crystal & space group & theory & elastic constant C$_{44}$ [GPa] \\
\hline
Sr2Ni3B6 & Cmmm & ML-r2SCAN & 102.9 \\
SnZrSe & P21 & ML-r2SCAN & 49.1 \\
monoclinic PS$_2$Se$_2$Tl & C2 & ML-r2SCAN+rVV10 & 10.0 \\
Cu$_{2}$HfSe$_{2}$S & C2/m & ML-r2SCAN & 23.7 \\
Ba$_{7}$Ge$_{2}$NbN$_{9}$ & P2$_{1}$/m & ML-r2SCAN & 28.2 \\
InRuGa$_{2}$ & P2$_{1}$/m & ML-r2SCAN & 61.2 \\
Zr2InN & R-3m & ML-r2SCAN & 82.6 \\
Ba6CdRu2O12 & Cmcm & ML-r2SCAN & 41.2 \\
KYAsS4 & P21 & ML-r2SCAN+rVV10 & 11.3 \\
Ga2NiIn2Mg4 & I4/mmm & ML-r2SCAN & 25.8 \\
MnGa$_{2}$Fe$_{2}$W$_{8}$ & R3m & ML-r2SCAN & 101.8 \\
Gd2Po2O7 & P41212 & ML-r2SCAN & 51.5 \\
MgGe$_{3}$ & Pm-3m & ML-r2SCAN & 17.2 \\
magnesium molybdate & P-1 & ML-r2SCAN & 33.1 \\
Sc$_{2}$CaLaS$_{4}$ & R-3m & ML-r2SCAN+rVV10 & 68.5 \\
NdRhIr6 & Fm-3m & ML-r2SCAN & 180.8 \\
Th$_{12}$Nb$_{2}$Cu$_{3}$Se$_{14}$ & Cmcm & ML-r2SCAN+rVV10 & 38.9 \\
Mg$_{4}$AgSn & C2/c & ML-r2SCAN & 16.7 \\
Ba2SrSnS4 & P2/m & ML-r2SCAN+rVV10 & 36.6 \\
Cr$_{3}$Ga & C2/m & ML-r2SCAN & 94.6 \\
monocalcium aluminate & P2$_{1}$/c & ML-r2SCAN & 53.5 \\
Fe2HgSnTe4 & P-1 & ML-r2SCAN+rVV10 and r2SCAN & 10.4 \\
SrRhGe4 & Pmma & ML-r2SCAN & 35.3 \\
ZrSc$_{4}$PtCN & P3m1 & ML-r2SCAN & 43.3 \\